Estimates from a network trained on simulations:

[ML-r²SCAN on a learned potential's paths] Sn2Au3Pd2 (space group C2/m), Au vacancy diffusion, path: the easiest: migration energy barrier = 0.55 eV
[ML-r²SCAN+U] V2GeO4 (space group Pnma), interchange of one Ge atom and one V atom, charge: 0: site-exchange energy for two neighboring atoms = 2.71 eV
[ML-r2SCAN meta-GGA] K7(P6O18)(NO3)·H2O (space group P1) (remark: without LO-TO splitting): highest phonon wavenumber at q = 0 (without LO–TO splitting) = 3038 1/cm
[ML-r²SCAN on a learned potential's paths] Y5Ge6 (space group Cmmm), Ge vacancy diffusion, path: the easiest: migration energy barrier = 0.59 eV
[ML-r2SCAN meta-GGA] O2MgPt4Al3 (space group P-4m2): compression modulus = 175 GPa
[ML-r2SCAN meta-GGA] MoZnSbSe3 (space group P212121): estimated band-gap energy = 0.87 eV
[ML-r²SCAN+rVV10] amorphous La38Hf35Ta17Si10 oxide (remark: a learned potential made the glass): E-modulus = 98 GPa
[ML-r2SCAN meta-GGA] melt-quenched amorphous W36Al27B37 (remark: a learned potential made the glass): mass density ρm = 10.45 g/cc
[ML-DFT (PBEsol)] Ni8Mg3Y (space group R3m): compression modulus = 139 GPa
[ML-HSE06 hybrid DFT] ordered Mg0.6Cd0.4O (space group P21/m): electronic part of the relative permittivity (εel) = 3.85
[ML-r²SCAN+D3] glassy Ge17Sb22Se61 (remark: a learned potential made the glass): formation energy E_f = -0.18 eV per atom
[ML-r²SCAN+rVV10] bilayer CrBr3 (remark: this method failed a lab check): interlayer separation energy = 0.202 J m-2